Neural-network predictions for real and hypothetical materials (not simulated directly).

Zr(0001) on top of Li3PO4(110) (lithiophosphate structure) by ML-r2SCAN+rVV10 with HSE06 band edges => electron barrier 3.37 eV